formula, space group, theory, remark, result
Zn0.5625Cd0.4375S/In0.625Al0.375P on GaAs(001), -, ML-HSE06+SOC, this method failed a lab check, VBM of Zn0.5625Cd0.4375S relative to In0.625Al0.375P -0.87 eV
La2Rh2Zn, R-3m, ML-r²SCAN+rVV10, -, predicted Eg 0.00 eV
SiGe (Ge fraction 0.09375)/SiGe (Ge fraction 0.1875) heterostructure grown on Ge(110), -, ML-HSE06+SOC, this method failed a lab check, CBM of Si0.8125Ge0.1875 relative to Si0.90625Ge0.09375 0.06 eV
amorphous Si0.9Y0.1O1.95 gate dielectric on Si, -, ML-r²SCAN with hybrid band edges, a learned potential made the glass; this method failed a lab check, CBM of Si0.9Y0.1O1.95 relative to Si 2.86 eV